Estimated by a model fitted to DFT

Compound, Method, Remark, Work of separation [J/m²]
P6/mmm LaCu2(10-11) on Fm-3m Cu(110), surrogate r2SCAN+rVV10, -, 2.6
Fm-3m Pd (111)/P6/mmm Li3N (11-20), surrogate r2SCAN+rVV10, this method failed a lab check: work of separation, 2.5
Fd-3m LaRu2(111) on P6/mmm ThNi2(10-10), surrogate r2SCAN+rVV10, -, 3.6
Fm-3m GeTe (110)/Pnma PrScO3 (001), surrogate r2SCAN+rVV10, -, 1
P-3m1 SrMg2As2 (10-11)/Pmn2_1 Cu2HgSiSe4 (010), surrogate r2SCAN+rVV10, -, 0.6
Al (111)/C-terminated WC (0001) (tungsten carbide type) stack, surrogate r2SCAN+rVV10, "this method has passed no lab check, and failed one on pairs that react", 5.7
Pm-3m MgPd (110)/Fm-3m Ir2P (110), surrogate r2SCAN+rVV10, -, 3.1
P6_3/mmc NiSb (10-10)/P6_3/mmc WB2 (0001), surrogate r2SCAN+rVV10, -, 3
I4/m Hf5Te4 (110)/Immm RbO (011), surrogate r2SCAN+rVV10, this method failed a lab check: work of separation, 0.2
Fm-3m K2PtCl6(100) on P42/nmc HfO2(001), surrogate r2SCAN+rVV10, -, 0.3
Ca (111)/Mo-terminated Mo2B (001) (CuAl2 type) stack, surrogate r2SCAN+rVV10, "this method has passed no lab check, and failed one on pairs that react", 2.3
P2_13 RhSi (100)/P6_3/mmc Zr (10-10), surrogate r2SCAN+rVV10, -, 3.9
Im-3m Mo (110)/P4_2/ncm AuI (001), surrogate r2SCAN+rVV10, this method failed a lab check: work of separation, 1.3
P4/nmm ThOS (001)/Fm-3m NaBr (100), surrogate r2SCAN+rVV10, -, 0.7
Hf (0001)/Sn-terminated CaSnO3 (010) (orthorhombic perovskite type) stack, surrogate r2SCAN+rVV10, this method failed a lab check: a work of adhesion's change between two substrates, 5
Im-3m W(100) on Fm-3m TiC(100), surrogate r2SCAN+rVV10, -, 6.2
Pm-3m FeNi3 (111)/Cmcm Hf3AlN (010), surrogate r2SCAN+rVV10, -, 4.5
P-3m1 ZrTe2 (0001)/R-3m SrNiF6 (11-20), surrogate r2SCAN+rVV10, this method failed a lab check: work of separation, 0.5
Cmcm BaZnOS (110)/Fd-3m Mg2GeO4 (111), surrogate r2SCAN+rVV10, -, 1.9
Fm-3m PbS (111)/P-3m1 CaCd2Sb2 (0001), surrogate r2SCAN+rVV10, -, 0.5
Im-3m Na (110)/Pnma BaCu2Se2 (001), surrogate r2SCAN+rVV10, this method failed a lab check: work of separation, 1.2
P63/mmc WB2(0001) on Pnnm InS(101), surrogate r2SCAN+rVV10, this method failed a lab check: work of separation, 3
Cmcm HfTe5 (010)/P-3m1 La2O2S (0001), surrogate r2SCAN+rVV10, this method failed a lab check: work of separation, 0.3
Pm-3m SrMg (110)/P-6m2 TaN (10-10), surrogate r2SCAN+rVV10, -, 1.9